Output of a DFT surrogate for real and hypothetical materials:

Calculations on rhombohedral RbLuO2(0001) contacted by orthorhombic ScGe(001) with ML-r2SCAN+rVV10 with HSE06 band edges (remark: this method failed a lab check) yield an electron barrier of 4.42 eV.
Calculations on a neutral Ca vacancy in Ca4V2O9 (calcium vanadium oxide) in P-3c1 (in the calcium-rich limit) with ML-DFT-r2SCAN yield a formation energy of 7.94 eV.